ML estimates for real and hypothetical materials (not first-principles results):

We ran ML-r2SCAN with HSE06 band edges on titanium substituting for oxygen in InVO4 (#13) (in the growth that favours it most) (remark: further charges may be stable) and found that its E_form (E_F at midgap) is 1.17 eV.

When arsenic substituting for tellurium in Cd7ZnTe8 (#216) is calculated with an ML model of the study of a defect (r2SCAN+rVV10, against HSE06's band edges) (remark: further charges may be stable), the E_form (mid-gap Fermi level, growth conditions favoring the defect) is 0.44 eV.

We ran ML-r2SCAN with HSE06 band edges on a vacant oxygen site in Rb2BaCr2O8 (#166) (in the growth that favours it most) (remark: further charges may be stable) and found that its E_form (E_F at midgap) is -0.32 eV.

We ran an ML model of the study of a defect (r2SCAN, against HSE06's band edges) on carbon substituting for oxygen in Bi2O3 (#60) (remark: further charges may be stable) and found that its E_form (mid-gap Fermi level, growth conditions favoring the defect) is 3.82 eV.

When gallium substituting for germanium in CaMgGe (#62) (in the growth that favours it most) is calculated with ML-r2SCAN with HSE06 band edges (remark: further charges may be stable), the E_form (E_F at midgap) is 0.10 eV.

When hydrogen at an interstitial site in fresnoite-type Ba2VSi2O8 (in the growth that favours it most) is calculated with ML-r2SCAN with HSE06 band edges (remark: further charges may be stable), the E_form (E_F at midgap) is 0.85 eV.

We ran ML-r2SCAN with HSE06 band edges on a vacant yttrium site in KYW2O8 (#60) (in the growth that favours it most) (remark: further charges may be stable) and found that its E_form (E_F at midgap) is 3.46 eV.

When S on Cl's site in Cd2AsCl2 (P21/c) (in the growth that favours it most) is calculated with ML-r2SCAN+rVV10 with HSE06 band edges (remark: further charges may be stable), the E_form (E_F at midgap) is 0.01 eV.

We ran ML-r2SCAN+rVV10 with HSE06 band edges on Zr on Cd's site in CdSiSb2 (I-42d) (in the growth that favours it most) (remark: further charges may be stable) and found that its E_form (E_F at midgap) is 2.55 eV.

When chlorine substituting for sulfur in Sc5AsS6 (#1) (in the growth that favours it most) is calculated with ML-r2SCAN+rVV10 with HSE06 band edges (remark: further charges may be stable), the E_form (E_F at midgap) is -0.32 eV.

We ran ML-r2SCAN with HSE06 band edges on interstitial Se in CuGaZrSe3 (Cmcm) (in the growth that favours it most) (remark: further charges may be stable) and found that its E_form (E_F at midgap) is 1.89 eV.

When interstitial O in K2CaO2 (Pbcn) (in the growth that favours it most) is calculated with ML-r2SCAN with HSE06 band edges (remark: further charges may be stable), the E_form (E_F at midgap) is 0.90 eV.

When a vacant silver site in AgHg2BS4 (#31) (in the growth that favours it most) is calculated with ML-r2SCAN with HSE06 band edges (remark: further charges may be stable), the E_form (E_F at midgap) is 0.35 eV.

We ran ML-r2SCAN with HSE06 band edges on copper substituting for calcium in Ba2CaWO6 (#87) (in the growth that favours it most) (remark: further charges may be stable) and found that its E_form (E_F at midgap) is 0.08 eV.

We ran ML-r2SCAN with HSE06 band edges on thulium substituting for barium in BaAl4O7 (#31) (in the growth that favours it most) (remark: further charges may be stable) and found that its E_form (E_F at midgap) is 0.85 eV.

We ran an ML model of the study of a defect (r2SCAN+rVV10, against HSE06's band edges) on interstitial Na in SrS (Fm-3m) (remark: further charges may be stable) and found that its E_form (mid-gap Fermi level, growth conditions favoring the defect) is 0.17 eV.